A fitted model's guesses

Compound & Symmetry & Method & Estimated smallest same-k valence-to-conduction gap with SOC [eV] \\
\hline
KPbLaBr6 & P-31c & ML-r2SCAN+rVV10 & 3.7 \\
Rb$_{2}$PbBa$_{2}$Se$_{4}$ & C2/m & ML-r2SCAN+rVV10 & 2.1 \\
Sr$_{3}$Y$_{11}$Ta$_{5}$O$_{34}$ & P2 & ML-HSE & 4.2 \\
ordered Na$_{2}$AuAs$_{0.5}$P$_{0.5}$ & Amm2 & ML-r²SCAN & 0.6 \\